Crystal, Space group, Method, Result
Ga5 Hf2(401) surface, P4/mbm, ML-DFT-r2SCAN, E_surf 1.40 J m-2
As4 Fe3 Ti1, Pm, "ML-r2SCAN, quasi-harmonic to first order", α_V/3 at 300 K (r2SCAN) 13.2 ppm/K